Surrogate-model predictions

ceria (CeO2) (Fm-3m), In on Ce's site next to Ti on Ce's site by estimated HSE06 (remark: shallow levels aren't counted) => (−1/−2) level's depth below the conduction band minimum 0.2 eV
β-silicon nitride (P6_3/m), complex formed by an interstitial K atom and an O-on-N substitution by ML-estimated HSE06 => pairing energy (energy cost of separating the pair) for O_N⁻¹ + K_i⁺¹ -> (O_N–K_i)⁰ 1.45 eV
GeO2 (P3121), Br migration by the vacancy mechanism, α-quartz, on O's site, paired with a vacancy of O, charge +3 by ML-estimated r2SCAN => migration barrier 2.73 eV
monoclinic gallium(III) oxide, complex formed by the Ga self-interstitial and an As-on-Ga substitution by ML-estimated HSE06 => pairing energy (energy cost of separating the pair) for neutral pair from neutral constituents 1.04 eV
α-Al2O3 (R-3c), Ga on Al's site next to Sb on Al's site by surrogate HSE06 => pairing energy (energy cost of separating the pair) for Ga_Al⁰ + Sb_Al⁰ -> (Ga_Al–Sb_Al)⁰ 0.11 eV
bixbyite indium(III) oxide, complex formed by an O vacancy and a Cu-on-In substitution by estimated HSE06 (remark: shallow levels aren't counted) => (+2/+1) level relative to the valence band maximum 0.5 eV
ZnTe (F-43m), Al on Zn's site next to C on Te's site by ML-HSE06 => pairing energy (energy cost of separating the pair) for neutral pair from neutral constituents 2.65 eV
HfO2 (Pca21), Sc on Hf's site next to interstitial Ni by surrogate HSE06 (remark: shallow levels aren't counted) => (+3/+2) level relative to the valence band maximum 1.15 eV
Y2O3 (Ia-3), B migration by the interstitial mechanism, bixbyite, charge -1 by ML-predicted r2SCAN => migration barrier 1.85 eV
hafnon (hafnium orthosilicate), complex formed by a Na-on-Hf substitution and a C-on-Hf substitution by estimated HSE06 (remark: shallow levels aren't counted) => (+1/0) level relative to the valence band maximum 0.61 eV
zircon (ZrSiO4), complex formed by a Ti-on-Zr substitution and a Cu-on-Si substitution by ML-HSE06 => pairing energy (energy cost of separating the pair) for neutral pair from neutral constituents 0.47 eV
rutile stannic oxide, complex formed by a Sc-on-Sn substitution and a Cd-on-Sn substitution by estimated HSE06 => pairing energy (energy cost of separating the pair) for Cd_Sn⁺¹ + Sc_Sn⁰ -> (Cd_Sn–Sc_Sn)⁺¹ 1 eV
silicon carbide (SiC) (P6_3mc), diffusion of interstitial N, 4H, q=+2 by ML-estimated r2SCAN => migration barrier 2.25 eV
2H-WSe2 (P63/mmc), N on Se's site next to S on Se's site by ML-estimated HSE06 => pairing energy (energy cost of separating the pair) for N_Se⁰ + S_Se⁰ -> (N_Se–S_Se)⁰ -0.01 eV
rhombohedral LaAlO3 (R-3c), Ta on La's site next to interstitial H by estimated HSE06 => pairing energy (energy cost of separating the pair) for neutral pair from neutral constituents 2.46 eV
m-zirconium dioxide, complex formed by a Mg-on-Zr substitution and a Ca-on-Zr substitution by ML-estimated HSE06 => pairing energy (energy cost of separating the pair) for neutral pair from neutral constituents 0.97 eV
zinc-blende GaAs (F-43m), Ca on Ga's site next to interstitial Be by estimated HSE06 => pairing energy (energy cost of separating the pair) for neutral pair from neutral constituents 1.74 eV
BAs (F-43m), Ta migration by the vacancy mechanism, zinc-blende, on B's site, paired with a vacancy of B, charge -3 by ML-predicted r2SCAN => migration barrier 3.63 eV
ordered Si0.5Ge0.5 (F-43m), diffusion of interstitial Nb, ordered zinc-blende, q=+1 by estimated HSE06 => migration barrier 1.87 eV
InGaZnO4 (P2/m), Al on In's site next to Zn on Ga's site, an ordered alloy by ML-HSE06 => pairing energy (energy cost of separating the pair) for Al_In⁰ + Zn_Ga⁻¹ -> (Al_In–Zn_Ga)⁻¹ 0.07 eV
ordered Hf0.5Zr0.5O2 (Pc), complex formed by a Ti-on-Hf substitution and a Br-on-O substitution, ordered alloy by ML-HSE06 (remark: shallow levels aren't counted) => (+1/0) level relative to the valence band maximum 3.48 eV
hexagonal boron nitride, complex formed by an interstitial Cu atom and a Cu-on-B substitution by estimated HSE06 => pairing energy (energy cost of separating the pair) for Cu_B⁰ + Cu_i⁺¹ -> (Cu_B–Cu_i)⁺¹ 2.69 eV
anatase TiO2 (I41/amd), Ga on Ti's site next to Na on Ti's site by ML-estimated HSE06 => pairing energy (energy cost of separating the pair) for neutral pair from neutral constituents 0.96 eV
diamond (carbon), complex formed by an interstitial K atom and Sc at a substitutional site by ML-predicted HSE06 => pairing energy (energy cost of separating the pair) for Sc_C⁰ + K_i⁺¹ -> (Sc_C–K_i)⁺¹ 1.32 eV
wurtzite GaN (P63mc), Ga on N's site next to interstitial O by ML-estimated HSE06 => pairing energy (energy cost of separating the pair) for neutral pair from neutral constituents 1.76 eV
w-aluminum nitride, complex formed by a W-on-Al substitution and a C-on-Al substitution by ML-predicted HSE06 => pairing energy (energy cost of separating the pair) for C_Al⁺¹ + W_Al⁺³ -> (C_Al–W_Al)⁺⁴ -0.59 eV
CuAu-I ordered In0.5Ga0.5As (P-4m2), complex formed by a Zn-on-In substitution and a Si-on-In substitution, ordered alloy by ML-estimated HSE06 => pairing energy (energy cost of separating the pair) for neutral pair from neutral constituents 0.88 eV
periclase (magnesia), complex formed by a Zr-on-Mg substitution and a La-on-Mg substitution by surrogate HSE06 => pairing energy (energy cost of separating the pair) for neutral pair from neutral constituents 0.62 eV
zinc-blende CdTe (F-43m), Zn on Cd's site next to interstitial Te by ML-estimated HSE06 (remark: shallow levels aren't counted) => (+1/0) level relative to the valence band maximum 0.24 eV
wurtzite zinc(II) oxide, complex formed by an interstitial H atom and a B-on-Zn substitution by surrogate HSE06 => pairing energy (energy cost of separating the pair) for neutral pair from neutral constituents 0.08 eV
diamond cubic silicon (Fd-3m), complex formed by an interstitial Cr atom and S at a substitutional site by ML-HSE06 => pairing energy (energy cost of separating the pair) for neutral pair from neutral constituents 1.4 eV
zinc(II) selenide (ZnSe) (F-43m), diffusion of interstitial Br, zinc-blende, q=+1 by ML-estimated HSE06 => migration barrier 0.72 eV